These calculated values have been blurred a little, so none is exact

| Compound | Space group | System | Method | Migration barrier (in all three dimensions) [eV] |
|---|---|---|---|---|
| CaF2 | Fm-3m | Ag migration by the interstitial mechanism, fluorite-type, charge 0, unpaired electrons: 1 | approximate HSE06 | 1.11 |